Output of a DFT surrogate for known or invented materials (not first-principles results)

Compound & Symmetry & Case & Functional & Remark & Defect formation energy ΔH$_{D}$,q (q = +1, E$_{F}$ = E$_{V}$) [eV] \\
\hline
HgGe$_{3}$Si$_{4}$As$_{2}$ & C2, monoclinic & point defect Li$_\text{Ge}$, in the growth limit that most favours this defect & ML-r²SCAN+rVV10 with HSE06 band edges & further charges may be stable & 1.83 \\
AgMg$_{2}$GaTe$_{4}$ & I$\bar{4}$2m, tetragonal & point defect Cr$_\text{Mg}$, in the growth limit that most favours this defect & ML-r²SCAN+rVV10 with HSE06 band edges & further charges may be stable & 0.56 \\